{"compound": "stack of two Nb2PtSe6 monolayers", "method": "ML-r2SCAN+rVV10", "remark": "this method failed a lab check", "separation work [J/m^2]": 0.354}
{"compound": "amorphous Ga33Si30S37", "method": "ML-r2SCAN+rVV10", "remark": "a learned potential made the glass", "E-modulus [GPa]": 69}
{"compound": "BaCa2I6", "space_group": "P-31m, #162", "method": "ML-r2SCAN", "average electron effective mass [m_0]": 1.06}
{"compound": "melt-quenched amorphous Si0.77Al0.14B0.09O0.772N0.742", "method": "ML-r2SCAN+rVV10", "remark": "a learned potential made the glass", "formation energy per atom [eV/atom]": -1.94}
{"compound": "Ca3HfZr2N6", "space_group": "C2/m, #12", "system": "niobium dopant on a hafnium site", "method": "ML-HSE06", "remark": "further charges may be stable", "(+/0) defect level above the top of the valence band [eV]": 1.43}
{"compound": "CdZnAlOF5", "space_group": "Cmm2, #35", "method": "ML-HSE06", "predicted band gap [eV]": 4.45}
{"compound": "Cs6Na4Sr11Si2P16", "space_group": "R3", "system": "at 300 K", "method": "ML-r2SCAN+rVV10", "κL (isotopically pure) [W/m-K]": 0.91}
{"compound": "interface of NaSbO3 with BaSnxGe1−xO3 (x = 0.5) on PbZrO3(001)", "method": "an ML model of a dielectric-dependent hybrid + spin-orbit coupling", "remark": "this method failed a lab check", "barrier height for holes going from NaSbO3 to BaSn0.5Ge0.5O3 [eV]": -0.25}